# Output of a DFT surrogate for materials that may not exist

formula & symmetry & system & method & energy to exchange two nearby atoms [eV] \\
\hline
Fe1 P4 Si6 & P1 & Si–Fe exchange defect, charge: 0 & ML-r2SCAN meta-GGA & 2.51 \\
In3 S4 & R-3m & In–S exchange defect, charge: 0 & ML-r2SCAN+rVV10 & 2.94 \\